Predictions of a model fitted to DFT for possibly hypothetical materials (not first-principles results).

Calculations on glassy 63HfO2-21.2Lu2O3-15.8La2O3 (mol%) with ML-r2SCAN with HSE06's shift (remark: a learned potential made the glass; this method failed a lab check) yield a predicted Tauc gap of 5.44 eV.

Calculations on a neutral Ge vacancy in Ba2AgZn4Ge3 (P-4m2) (Ge-rich) with ML-r²SCAN yield a defect formation energy of 1.30 eV.

With ML-r2SCAN+rVV10, we obtain for the (102) surface of Ag8TiS6 (I-4) a surface energy of 0.51 J/m2.

Calculations on the (100) surface of Ca2SrSi2O7 (P-421m) (from the bulk band edges) with ML-r²SCAN yield an ionization energy of 7.10 eV.

With ML-BEEF-vdW, on RPBE's structures, we obtain for the (100) surface of La4CN (P2/m) an adsorption energy of O by BEEF-vdW of -3.09 eV.

With an ML model of a learned potential, we obtain for glassy Ga13Al23Te64 a density of 4.81 g/cm³.

Calculations on the SiGe (110)/Rh interface with ML-r2SCAN with HSE06 band edges (remark: this method failed a lab check) yield an electron barrier of 0.77 eV.

With ML-r2SCAN+rVV10 with HSE06 band edges, we obtain for LiCl (100) (Fm-3m) on a Sm2O2S (0001) (P-3m1) substrate (remark: 4f levels left out) a valence offset (film less substrate) of -1.67 eV.

With ML-r²SCAN, we obtain for the InGaP2 (001)/Cu3Se2 interface an interface energy of 0.23 J/m².

With ML-r²SCAN, we obtain for the (101) surface of CaAcMgTaO6 (P21) an ionization energy of 4.97 eV.

Calculations on BaSrZnTe3 (Pnma) (at 300 K) with ML-r2SCAN+rVV10 yield an isotopically pure lattice thermal conductivity of 1.02 W/(m K).

With ML-r²SCAN, we obtain for Hf4S2VP (P-3m1) a plasma frequency of 2.76 eV.

Calculations on GaN (11-20) (P63mc) contacted by HfMo2 (100) (Fd-3m) with ML-r2SCAN+rVV10 with HSE06 band edges (remark: this method failed a lab check) yield an electron barrier of 1.02 eV.

With ML-r²SCAN, we obtain for the (011) AuRhSnS4 surface (Imma) (from the bulk band edges) an ionization energy of 5.21 eV.

With an ML model of the study of adsorption in HSE06+D4 (starting from r2SCAN's structures), we obtain for the (104) Sr5InGa4 surface (P4/mmm) an adsorption energy of HCOO by HSE06+D4 of -3.27 eV.

With ML-r²SCAN, we obtain for Ni2SrBiO6 (P21/c) a predicted band gap of 0.00 eV.

Calculations on ZrMn2C2 (R-3m) with ML-r²SCAN yield a predicted band gap of 0.00 eV.

Calculations on the (20-1) Ca3InGaSnSe7 surface (C2/c) with ML-r2SCAN+rVV10 yield a surface energy of 0.44 J/m2.

Calculations on YBi2Te4I (R3m) with ML-HSE yield a predicted band gap of 1.43 eV.

Calculations on Zn3Si5Ag10Hg2Te11S9 (P2/m) with ML-HSE06 with spin-orbit coupling where it matters, averaged at 300 K, over all directions yield a mean hole mass in HSE06 of 0.58 mₑ.

Calculations on an InAlP (In content 87.5%)/GaSb heterostructure (substrate: GaSb(110)) with ML-HSE06+SOC (remark: this method failed a lab check) yield a hole barrier from the first layer into the second of -0.88 eV.

Calculations on a neutral V(N) center in Hf6O2N (P-31m) (N-rich) with ML-r²SCAN yield a defect formation energy of 3.75 eV.

Calculations on the (001) Mn3Fe5W6O32 surface (P21/c) with an ML model of the study of adsorption in HSE06 (starting from r2SCAN's structures) yield an adsorption energy of OH by HSE06 of 1.70 eV.

Calculations on amorphous B68Si32 at 2.282 g/cm³ with ML-r2SCAN+rVV10 (remark: a learned potential made the glass) yield a formation energy of 0.30 eV/atom.

Calculations on amorphous Ta51Bi49 oxide with ML-r2SCAN+rVV10 (remark: a learned potential made the glass) yield a formation energy of -2.36 eV/atom.

Calculations on the (0001) MgRh2Ge2 surface (P-3m1) with ML-r2SCAN+rVV10 yield a surface energy of 1.25 J/m2.

Calculations on amorphous Ga0.7Mg0.3O1.35 on GaN with ML-r2SCAN with hybrid band edges (remark: a learned potential made the glass; this method failed a lab check) yield an electron barrier of 0.55 eV.

With ML-r²SCAN, we obtain for the (20-1) Zr32N43 surface (Cm) a work function of 5.08 eV.

With ML-HSE, we obtain for Y16CdSi11 (P4/m) a predicted band gap of 0.00 eV.

Calculations on the (0001) surface of YNbN2 (R-3m) with ML-RPBE yield an adsorption energy of H by RPBE of -0.87 eV.

With ML-r2SCAN+rVV10, we obtain for P-4m2 AlGaAs2(112) [zincblende (110)] on F-43m CuI(110) (remark: this method failed a lab check) a work of separation of 0.80 J/m².

With ML-HSE06+SOC, we obtain for an AlGaSb (Al content 43.75%)/InAlSb (In content 50%) heterostructure (substrate: In0.25Al0.75Sb(001)) (remark: this method failed a lab check) an electron barrier from the first layer into the second of 0.15 eV.